compound	space group	functional	refractive index at long wavelengths
NdOF	No. 129	ML-r2SCAN shifted to the HSE06 gap	1.81
BaAgHgSbTe2O4	P-1	ML-r2SCAN+rVV10 shifted to the HSE06 gap	2.56
Se12H19F3N2O	No. 1	ML-r2SCAN+rVV10 shifted to the HSE06 gap	2.14
Ge11H10BrN3O	No. 2	ML-r2SCAN+rVV10 shifted to the HSE06 gap	2.43
Ra7Nb4MoO20	No. 156	ML-r2SCAN shifted to the HSE06 gap	2.10
ZnTeO4	P2/c	ML-r2SCAN shifted to the HSE06 gap	2.00
RhOF	No. 129	ML-r2SCAN+U shifted to the HSE06 gap	2.59
Ca3BCNI2	No. 62	ML-r2SCAN shifted to the HSE06 gap	2.14
Bi4MgTe7	P6422	ML-r2SCAN+rVV10 shifted to the HSE06 gap	4.59
SrAu2GeSe4	I222	ML-r2SCAN+rVV10 shifted to the HSE06 gap	2.76
LiIn2O3I	No. 8	ML-r2SCAN+rVV10 shifted to the HSE06 gap	2.05
CsFeLaO6	No. 149	ML-r2SCAN shifted to the HSE06 gap	2.21
Li3AlH4	Pmn21	ML-r2SCAN shifted to the HSE06 gap	2.14
HgNi6O7	P-3m1	ML-r2SCAN+U shifted to the HSE06 gap	2.33
N13H14O2	P21	ML-r2SCAN+rVV10 shifted to the HSE06 gap	1.64
BaGa2I2Br2	No. 12	ML-r2SCAN shifted to the HSE06 gap + spin-orbit coupling	2.17